About these data: all values are estimated by a machine-learned model of the named method and are neither calculated nor measured. Some random noise has been added.

ML-predicted HSE puts the stepwise interstitial binding energy for the dopant-decorated vacancy Te4V in diamond-cubic Ge (Fd-3m, no. 227) after capturing ruthenium at an interstitial site (remark: all defects neutral) at about 1.2 eV.
The trap binding energy (last interstitial only, all species neutral, positive if trapped) for the carbon interstitial trapped by the Zn2V complex in diamond cubic Si (Fd-3m), according to ML-predicted HSE, is about 4.8 eV.
When Cd on Ge's site next to Cd on Ge's site in diamond-cubic Ge (Fd-3m) is treated with ML-predicted HSE, the binding energy (positive if they attract) (between neutral defects) is about 0.6 eV.
What does ML-predicted HSE give for the total neutral-cluster binding energy of the vacancy-centred Si2As2V cluster in germanium (Ge)? about 2.9 eV.
The ML-predicted HSE result for the binding energy of the complex (> 0 is attractive) for neutral defects of the W–Au complex (W$_\text{Si}$–Au$_\text{i}$) in zinc blende Si$_{0.5}$Ge$_{0.5}$ (an ordered alloy) is 2.92 eV.
With exchange and correlation described by ML-predicted HSE, the complex binding energy (neutral pair from neutral constituents, energy released on pairing) for Mn on Si's site next to interstitial Al in diamond cubic Si (Fd-3m) is 2.15 eV.
The binding energy (positive if they attract) (between neutral defects) for a complex of a missing germanium atom and gold at an interstitial site in zinc blende SiGe (atomically ordered alloy), according to ML-predicted HSE, is 3.79 eV.
For a dopant-vacancy complex of composition Sn2V in α-Ge after capturing a single chromium interstitial (remark: all defects neutral), ML-predicted HSE gives the interstitial trapping energy as about 2.04 eV.
The ML-predicted HSE number for the binding energy (positive if they attract) (between neutral defects) of a Cu–Nb defect pair (Cu_Si–Nb_Ge) in zinc blende SiGe (F-43m, No. 216, ordered alloy) is about 1.6 eV.
Checked the ML-predicted HSE interstitial-to-cluster binding energy for a single sulfur interstitial bound to the dopant-decorated vacancy Sn4V in germanium (Ge) (remark: all defects neutral) and got 2.4 eV.
Next is the copper interstitial trapped by the vacancy-dopant cluster Zn2V in diamond cubic silicon (remark: all defects neutral), where ML-predicted HSE puts the stepwise interstitial binding energy at 2.81 eV.
